ML-r2SCAN meta-GGA predicts that the neutral Sn vacancy in Sr-Ru-Sn compound Sr<sub>3</sub>Ru<sub>2</sub>Sn<sub>3</sub> (C2/m) (μ_Sn at the Sn-rich limit) has a formation energy of 1.83 eV.

ML-r2SCAN meta-GGA predicts that the neutral Ce vacancy in CeTiO<sub>4</sub> (cerium titanium oxide) (I4<sub>1</sub>/amd) (μ_Ce at the Ce-rich limit) has a formation energy of 15.50 eV.

ML-r²SCAN+rVV10 predicts that the neutral O vacancy in SiMoCO<sub>7</sub> (I-43d) (μ_O at the O-rich limit) has a formation energy of 3.47 eV.

ML-r²SCAN+rVV10 gives a neutral Cu vacancy in Po14H8Cu2N6O (C2/c) (Cu-rich) a formation energy of 0.51 eV.

ML-r2SCAN meta-GGA gives the neutral O vacancy in Sc<sub>2</sub>In(VO<sub>4</sub>)<sub>3</sub> (Cm) (μ_O at the O-rich limit) a formation energy of 3.87 eV.

ML-r²SCAN+rVV10 gives the neutral Se vacancy in Ag<sub>2</sub>BiGaTe<sub>2</sub>Se<sub>2</sub> (C2) (μ_Se at the Se-rich limit) a formation energy of 1.75 eV.

ML-r2SCAN meta-GGA predicts that the neutral N vacancy in Ti<sub>2</sub>MoN (titanium molybdenum nitride) (P6<sub>3</sub>/mmc) (μ_N at the N-rich limit) has a formation energy of 4.21 eV.

ML-r2SCAN meta-GGA predicts that a neutral N vacancy in Ti6ON2 (P-31m) (N-rich) has a formation energy of 4.40 eV.

ML-r2SCAN meta-GGA gives the neutral Mo vacancy in In<sub>3</sub>Cu<sub>2</sub>Mo<sub>6</sub>W<sub>4</sub>C<sub>5</sub> (P6<sub>3</sub>/m) (μ_Mo at the Mo-rich limit) a formation energy of 2.33 eV.

ML-r2SCAN meta-GGA predicts that the neutral O vacancy in Am<sub>6</sub>TeO<sub>12</sub> (R-3) (μ_O at the O-rich limit) has a formation energy of 3.03 eV.

ML-r2SCAN meta-GGA gives the neutral Si vacancy in Mg<sub>2</sub>Pt<sub>4</sub>Si<sub>3</sub> (magnesium platinum silicide) (Cmce) (μ_Si at the Si-rich limit) a formation energy of 0.82 eV.

ML-r2SCAN meta-GGA predicts that a neutral S vacancy in CuIn5S8 (P-42m) (S-rich) has a formation energy of 1.74 eV.